Output of a DFT surrogate for real and hypothetical materials (not calculations):

Formula & Space group & System & Method & Remark & Result \\
\hline
KCuS & Pnma, orthorhombic & Nb substitutional on Cu & ML-r2SCAN+rVV10 with HSE06 band edges & further charges may be stable & transition level above valence band (+1/0) 1.23 eV \\
Zr(0001) deposited on MgF$_2$(110) & - & - & ML-r2SCAN+rVV10 with HSE06 band edges & - & electron barrier 2.34 eV \\
La$_2$Pt$_3$GeSi$_4$ & P$\bar{4}$m2, tetragonal & - & ML-HSE06 & - & predicted band gap 0.00 eV \\
Mg$_{21}$Cr$_{16}$In$_3$ & C2/m, monoclinic & - & ML-r²SCAN & - & predicted band gap 0.00 eV \\
Bi$_2$SnF$_8$ & C2/m, monoclinic & - & ML-r2SCAN+rVV10 & - & hole mass 2.56 m_e \\
BaTmSb$_2$ & P2$_1$/c, monoclinic & (210) surface plane & ML-r2SCAN+rVV10 & - & work function 3.75 eV \\
CdAlSbTe & R3m & - & ML-r2SCANh & - & electronic permittivity 8.5 \\
La$_2$Fe$_2$C$_3$ & P2/m, monoclinic & - & ML-r²SCAN & - & predicted band gap 0.00 eV \\